A fitted model's guesses (not first-principles results).

Q: What does ML-r²SCAN+rVV10 give for MgAl2O2Se2 in R-3, rhombohedral?
A: The vibrational contribution to the free energy at 298 K is 28 meV/atom.